Estimates, from a fitted model

For each compound: ML-estimated elastic stiffness c_13 [GPa]; ML-estimated hardness H [GPa]; ML-estimated atomic volume [Å^3]
hexagonal Re0.5Ir0.5 (P63/mmc), 221 6.6 14.20
P41212 TeS2, 15.4 1.10 26.2
Au2ScK2F11, 17.5 1.77 15.81
Tm2Tb2S11P2, 39.5 3.15 21.3
NaO4RbS, 22.5 1.60 14.95
ordered Br0.5I1.5GdO5, 33.6 2.84 16.67
Mn1.6Sn2.4, 29.6 2.58 19.74
Hf6C, 71 4.64 19.71
Be2CS4, 20.8 3.11 18.70
Na3AsSe4, 15.9 0.95 25.3